Neither calculated nor measured, every value below is a machine-learned model's estimate of what the named method would find. Some random noise has been added.

We consider the Al_i defect paired with substitutional Ag on the In site at nearest-neighbour distance in InGaZnO4, for which the estimated HSE06 binding energy (cost of moving the two defects far apart, all species neutral) is 5.1 eV.
Density functional theory with estimated r2SCAN puts the dopant segregation energy (best interface site relative to the semiconductor interior, negative if the interface is preferred) for C at a site normally held by Ge placed at the NbGe2-on-Ge(110) interface (remark: an idealized interface) at -0.4 eV.
For a system consisting of Be on the Si sublattice at the boundary between Si(001) and a film of NbC (remark: an idealized interface), the estimated r2SCAN solute segregation energy (energy with the dopant at its preferred interface site less that with it in the semiconductor) is about -2.4 eV.
When Ce(001) deposited over B at 0.80 monolayer coverage on Zr-ended ZrB2(0001) (aluminium diboride structure) (remark: this method has passed no lab check, and failed one on pairs that react) is treated with estimated r2SCAN+rVV10, the work of separation is 3.4 J/m².
Within estimated HSE06, the pair binding strength (energy by which the neutral pair lies below its separate neutral constituents) for a single Na interstitial and a single S interstitial side by side in bulk 2H-WSe2 comes to about 0.3 eV.
System: a dopant-vacancy complex of composition S2AlV in silicon (remark: all defects neutral); functional: estimated HSE06; total vacancy-dopant binding energy: 7.0 eV.
With the estimated r2SCAN functional, the relaxed work of separation (cost per unit area of detaching the film, with the impurity on the more favourable face) for Ag(111) on TaN-ended Ta2N(11-21) (ε-Fe2N structure) with N impurities at 9.8e14 cm⁻² trapped beneath the film (remark: not checked against measurements) works out to 0.6 J/m².
According to estimated HSE06, the trapping energy (energy released when the neutral cluster binds one more neutral interstitial) for Si (Fd-3m) containing interstitial Ta attached to a cluster of four Be substituted next to a vacancy equals about 2.41 eV.
The estimated HSE06 number for the neutral complex binding energy of a single Ti atom replacing Si as a nearest neighbour of substitutional vanadium in Si (Fd-3m) is 1.6 eV.
